Estimates, from a fitted model

Each compound, then its ML-estimated elastic stiffness c_12 [GPa]
MgCO<sub>2.4</sub>Te<sub>0.6</sub>: 43.1
Cr0.1Fe0.9: 90
Fe<sub>0.83</sub>Ni<sub>0.17</sub>: 132
MnNO<sub>3</sub>: 52
C<sub>8</sub>Ta: 127
EuMn<sub>3</sub>O<sub>10</sub>Tb<sub>2</sub>: 123
La<sub>6</sub>RhSn<sub>15</sub>: 41.2
iron(III) sulfide (Fe<sub>2</sub>S<sub>3</sub>): 34.5
B<sub>2</sub>Li: 49.7
ZrBr<sub>2.7</sub>I<sub>0.4</sub>: 9.7
Mg<sub>0.97</sub>Mn<sub>0.03</sub>O<sub>2</sub>H<sub>2</sub>: 43.5
AlN0.99O0.01: 143
AsMg: 37.0
Ni<sub>2</sub>Pd: 145
Mo<sub>2</sub>O<sub>8</sub>S: 31.4
CTa<sub>3</sub>: 159
Nb<sub>2</sub>O<sub>9</sub>PdSr<sub>3</sub>: 101
Mo3Sb6.56Te0.44: 74
Fe<sub>0.21</sub>Ca<sub>0.79</sub>Al<sub>2</sub>O<sub>4</sub>: 86
Fe<sub>2.925</sub>Ca<sub>0.081</sub>Mg<sub>0.069</sub>Al<sub>1.9</sub>Si<sub>2.91</sub>Ge<sub>0.09</sub>O<sub>12</sub>: 111
Mn<sub>0.02</sub>Pt<sub>0.98</sub> (Fm-3m, No. 225): 239
I<sub>4</sub>MoO: 11.5